Surrogate-model predictions

- I-4 Ni3P(110) on F-43m InAs(100): ML-r²SCAN+rVV10 (remark: this method failed a lab check: work of separation) separation work 1.51 J m-2
- WN(10-10) on a TiO2(100) (P42/mnm) substrate: ML-r²SCAN+rVV10 (remark: this method failed a lab check: work of separation) separation work 0.86 J m-2
- V3S(110) on a HfSe3(001) substrate: ML-r²SCAN+rVV10 (remark: this method failed a lab check: work of separation) separation work 1.65 J m-2
- Ni(110) on a KErS2(10-14) substrate: ML-r²SCAN+rVV10 (remark: this method failed a lab check: work of separation) separation work 1.46 J m-2
- P63/mcm Ti5Si3(10-11) on P-43m Cu3NbS4(110): ML-r²SCAN+rVV10 (remark: this method failed a lab check: work of separation) separation work 2.17 J m-2
- Ti(10-11) on a MoN(11-20) substrate: ML-r²SCAN+rVV10 separation work 5.27 J m-2
- Sb2Te(0001) on a CuS(0001) substrate: ML-r²SCAN+rVV10 separation work 0.75 J m-2
- HfB2(10-11) on a TiB(210) substrate: ML-r²SCAN+rVV10 separation work 4.1 J m-2
- TiAl(110) on a PdSb2(100) substrate: ML-r²SCAN+rVV10 separation work 2.08 J m-2
- In(101) on a TiSe2(0001) substrate: ML-r²SCAN+rVV10 separation work 0.62 J m-2
- NiAl(110) on matlockite-structured BiOCl(001): ML-r²SCAN+rVV10 (remark: this method failed a lab check: a work of adhesion's change between two substrates) ideal work of separation (W_sep) 0.28 J m-2
- Fm-3m Co2MnSi(111) on P21/m PbTi3O7(001): ML-r²SCAN+rVV10 (remark: this method failed a lab check: work of separation) separation work 2.26 J m-2
- Rh(100) on a RbNdO2(10-14) substrate: ML-r²SCAN+rVV10 (remark: this method failed a lab check: work of separation) separation work 1.33 J m-2
- Sr(111) on olivine-structured BeAl2O4(100): ML-r²SCAN+rVV10 (remark: this method failed a lab check: a work of adhesion's change between two substrates) ideal work of separation (W_sep) 1.85 J m-2
- hexagonal C(0001) on an Ag3PS4(010) substrate: ML-r²SCAN+rVV10 (remark: this method failed a lab check: work of separation) separation work 0.26 J m-2
- LaSb(100) on a Ti3AlC2(0001) substrate: ML-r²SCAN+rVV10 separation work 2.34 J m-2
- Ni3Se2(01-12) on a KrF2(112) substrate: ML-r²SCAN+rVV10 (remark: this method failed a lab check: work of separation) separation work 2.29 J m-2
- SrHg(111) on a Sb2Te3(0001) substrate: ML-r²SCAN+rVV10 (remark: this method failed a lab check: work of separation) separation work 0.97 J m-2
- SrBiO3(10-1) on a ScNiSb(110) substrate: ML-r²SCAN+rVV10 separation work 3.11 J m-2
- SiC2N4(111) on a PbBr2(001) substrate: ML-r²SCAN+rVV10 separation work 0.7 J m-2
- BaTiF6(10-10) on a RbBr(110) substrate: ML-r²SCAN+rVV10 separation work 0.36 J m-2
- NbIr(101) on a Nb2O5(100) substrate: ML-r²SCAN+rVV10 (remark: this method failed a lab check: work of separation) separation work 2.51 J m-2
- TiN(001) on FeB-structured ZrSi(210): ML-r²SCAN+rVV10 (remark: this method has passed no lab check, and failed one on pairs that react) ideal work of separation (W_sep) 1.72 J m-2
- InGaO3(0001) on a BaSnO3(110) substrate: ML-r²SCAN+rVV10 separation work 1.83 J m-2
- SiTe2(0001) on a MnPt(110) substrate: ML-r²SCAN+rVV10 separation work 1.8 J m-2
- NaErS2(10-14) on a PtS(101) substrate: ML-r²SCAN+rVV10 separation work 0.76 J m-2
- YbSi2(11-20) on a TiSe2(0001) substrate: ML-r²SCAN+rVV10 separation work 0.82 J m-2
- tetragonal MoO2(001) on a HfC(100) substrate: ML-r²SCAN+rVV10 separation work 1.71 J m-2
- Ir(111) on ruthenium diboride-structured RuB2(210): ML-r²SCAN+rVV10 (remark: this method has passed no lab check, and failed one on pairs that react) ideal work of separation (W_sep) 4.1 J m-2
- Pm-3m TiRe(100) on I-42d CuGaSe2(110): ML-r²SCAN+rVV10 (remark: this method failed a lab check: work of separation) separation work 2.62 J m-2
- Pm-3m NbRh3(100) on Imma Zn2SnO4(001) [spinel (100)]: ML-r²SCAN+rVV10 (remark: this method failed a lab check: work of separation) separation work 2.75 J m-2
- Fm-3m Ir(110) on Ibam V6Si5(010): ML-r²SCAN+rVV10 separation work 5.55 J m-2